Machine-learning estimates, not calculations

Compound & Symmetry & Case & Theory & Remark & Result \\
\hline
monoclinic HfO$_2$ & P2$_1$/c & interstitial manganese atom paired with an interstitial hydrogen atom & ML-predicted hybrid DFT (HSE06) & shallow levels aren't counted & E(+3/+2) - E$_{VBM}$ 2.42 eV \\
wurtzite ZnO & P6$_3$mc & phosphorus-on-oxygen substitution paired with a molybdenum-on-zinc substitution & ML-hybrid DFT (HSE06) & shallow levels aren't counted & E(+1/0) - E$_{VBM}$ 2.41 eV \\
4H-SiC & P6$_3$mc & oxygen-on-carbon substitution paired with a fluorine-on-carbon substitution & ML-hybrid DFT (HSE06) & shallow levels aren't counted & E(+1/0) - E$_{VBM}$ 2.64 eV \\
zinc-blende GaAs & F$\bar{4}$3m & silicon-on-arsenic substitution paired with a lanthanum-on-gallium substitution & ML-hybrid DFT (HSE06) & shallow levels aren't counted & E(0/−1) - E$_{VBM}$ 0.25 eV \\
hafnon (HfSiO$_4$) & - & titanium-on-hafnium substitution paired with a molybdenum-on-hafnium substitution & estimated hybrid DFT (HSE06) & shallow levels aren't counted & E(+1/0) - E$_{VBM}$ 3.16 eV \\
β-Ga$_2$O$_3$ & C2/m & gallium vacancy paired with a phosphorus-on-oxygen substitution & ML-estimated hybrid DFT (HSE06) & shallow levels aren't counted & E(+5/+4) - E$_{VBM}$ 1.16 eV \\
rhombohedral LaAlO$_3$ & R$\bar{3}$c & lanthanum on the oxygen site paired with a gallium-on-oxygen substitution & ML-hybrid DFT (HSE06) & shallow levels aren't counted & E(0/−1) - E$_{VBM}$ 4.22 eV \\
B1 MgO & - & oxygen vacancy paired with an oxygen vacancy & ML-estimated hybrid DFT (HSE06) & shallow levels aren't counted & E(+3/+2) - E$_{VBM}$ 2.14 eV \\
rutile SnO2 & P42/mnm & Cd on Sn's site next to W on Sn's site & ML-predicted hybrid DFT (HSE06) & shallow levels aren't counted & E(+1/0) - E$_{VBM}$ 0.5 eV \\
m-ZrO$_2$ & - & phosphorus-on-zirconium substitution paired with a magnesium-on-zirconium substitution & surrogate hybrid DFT (HSE06) & shallow levels aren't counted & E(−1/−3) - E$_{VBM}$ 4.46 eV \\
hexagonal GaN & - & gallium vacancy paired with a magnesium-on-gallium substitution & ML-hybrid DFT (HSE06) & shallow levels aren't counted & E(−2/−3) - E$_{VBM}$ 2.14 eV \\
sapphire (Al$_2$O$_3$) & - & interstitial hydrogen atom paired with a tin-on-aluminum substitution & estimated hybrid DFT (HSE06) & shallow levels aren't counted & E(−1/−2) - E$_{VBM}$ 6.6 eV \\